{"compound": "K2BeSiS4", "space_group": "P-31c", "system": "vacant silicon site, growth conditions most conducive to defect formation", "method": "ML-r²SCAN with HSE06 band edges", "remark": "further charges may be stable", "formation energy (EF = Eg/2) [eV]": 1.64}
{"compound": "Y3Pd7Ag2", "space_group": "R-3m", "method": "ML-r²SCAN", "plasma energy [eV]": 3.17}
{"compound": "monolayer MoSe2 on Zn(0001)", "method": "ML-r²SCAN+rVV10 with HSE06 band edges", "remark": "this method failed a lab check", "φBn [eV]": 0.57}
{"compound": "Pmc21 AlGaN2(010) [wurtzite (10-10)] on 4H SiC(0001)A", "method": "ML-r²SCAN+rVV10 with HSE06 band edges", "valence band offset Ev(film) − Ev(substrate) [eV]": -1.25}
{"compound": "MgAl", "space_group": "P-3m1", "system": "Al–Mg antisite pair, charge: 0", "method": "ML-r²SCAN", "energy cost of swapping two nearby atoms [eV]": 0.49}
{"compound": "amorphous Si93Al7 oxynitride with 91% N", "method": "ML-r²SCAN+rVV10", "remark": "a learned potential made the glass", "energy of formation ΔEf [eV/atom]": -1.24}
{"compound": "SrLa2Te4", "space_group": "Cmcm", "method": "ML-r²SCAN+rVV10", "predicted band-gap energy [eV]": 1.02}
{"compound": "Y4Co4Ga", "space_group": "C2/m", "system": "(0 0 1) surface", "method": "ML-r²SCAN", "WF [eV]": 2.72}
{"compound": "Ni9ScSi2", "space_group": "P4/mmm", "method": "ML-r²SCAN", "predicted band-gap energy [eV]": 0.00}
{"compound": "Hg", "space_group": "Fm-3m", "system": "isolated Ru impurity", "method": "ML-r²SCAN", "solution energy E_sol (elemental solute reference) [eV]": 1.73}
{"compound": "RhSbS3", "space_group": "Pnma", "system": "Te on Sb's site, in the growth that favours it most", "method": "ML-r²SCAN with HSE06 band edges", "remark": "further charges may be stable", "formation energy (EF = Eg/2) [eV]": 0.66}
{"compound": "H5NaCCl", "space_group": "Cmc2_1", "method": "ML-r²SCAN+rVV10", "hole effective mass mh* [m0]": 5.0}
{"compound": "FrNdW2O8", "space_group": "C2/c", "method": "ML-r²SCAN", "bulk elastic modulus [GPa]": 92}
{"compound": "ZnGa2O4(110) [Fd-3m]/CdSiAs2(110) [I-42d] interface", "method": "ML-r²SCAN+rVV10", "remark": "this method failed a lab check", "ideal work of separation [J/m^2]": 1.34}
{"compound": "amorphous SiO2/HfO2 interface with 10.9×10¹⁴ cations per cm² (50% Lu, 50% Nb) added as an oxide layer", "method": "ML-r²SCAN", "remark": "a learned potential made the glass; this method failed a lab check; the HfO2 is largely crystalline", "threshold-voltage change (ΔVTH) [V]": -0.066}
{"compound": "Ba2SrGe2O7", "space_group": "I4/mmm", "system": "(100) surface, from the bulk band edges", "method": "ML-HSE", "E_vac − E_VBM [eV]": 5.51}
{"compound": "TaTi2W3N7", "space_group": "Pmm2", "method": "ML-r²SCAN", "electron-phonon resistivity at 300 K [micro-ohm cm]": 38.6}
{"compound": "Cu with Mg in solid solution (650 K)", "method": "ML-r²SCAN", "free energy of solute segregation to grain boundaries [eV]": -0.46}
{"compound": "Si(111)–Pt2Sn3 interface", "method": "ML-r²SCAN with HSE06 band edges", "remark": "this method failed a lab check", "φBn [eV]": 0.72}
{"compound": "Pr2AgGe2", "space_group": "C2/m", "method": "ML-r²SCAN", "remark": "4f levels left out", "predicted band-gap energy [eV]": 0.00}
{"compound": "Sr2ZnO3", "space_group": "P-3m1", "system": "(10-12) surface, from the bulk band edges", "method": "ML-r²SCAN", "E_vac − E_VBM [eV]": 4.01}
{"compound": "K2CuO2", "space_group": "I4/mmm", "method": "ML-r²SCAN+U and HSE06", "εs": 6.24}
{"compound": "ZnCoTeSe", "space_group": "P2_1", "system": "(3 0 1) surface, from the bulk band edges", "method": "ML-r²SCAN", "E_vac − E_VBM [eV]": 5.41}
{"compound": "CaBi6V4O20", "space_group": "P-1", "system": "silicon substitutional on vanadium", "method": "ML-r²SCAN with HSE06 band edges", "remark": "further charges may be stable", "(0/−) CTL above the VBM [eV]": 0.71}
{"compound": "AlSb/Al0.25In0.75P heterostructure, pseudomorphic on InAs(110)", "method": "ML-HSE06 + SOC", "remark": "this method failed a lab check", "conduction band offset Ec(second layer) − Ec(first layer) [eV]": -0.82}
{"compound": "Ti2CoAl2Si", "space_group": "Cmcm", "method": "ML-r²SCAN, quasi-harmonic to first order", "direction-averaged linear expansion coefficient αL(300 K) computed with the r2SCAN functional [×10⁻⁶ K⁻¹]": 9.0}
{"compound": "AmInO", "space_group": "P4/nmm", "system": "neutral vacant americium site, Am-rich", "method": "ML-r²SCAN", "formation enthalpy [eV]": 3.75}
{"compound": "RbHoO2(0001) [R-3m]/ZnGa2O4(100) [Fd-3m] heterojunction", "method": "ML-r²SCAN+rVV10 with HSE06 band edges", "remark": "4f levels left out", "valence band offset Ev(film) − Ev(substrate) [eV]": 3.01}
{"compound": "non-crystalline AlHfOxNy (Al:Hf = 89:11, O:N = 91:9)", "method": "ML-r²SCAN+rVV10", "remark": "a learned potential made the glass", "elastic modulus [GPa]": 168}
{"compound": "ZnSe(001)–ScNi2 interface", "method": "ML-r²SCAN with HSE06 band edges", "remark": "this method failed a lab check", "φBn [eV]": 0.79}
{"compound": "Cu", "system": "isolated Bi impurity", "method": "ML-r²SCAN", "solution energy E_sol (elemental solute reference) [eV]": 1.93}
{"compound": "LuBiO4", "space_group": "Cmmm", "method": "ML-r²SCAN", "hole effective mass mh* [m0]": 1.92}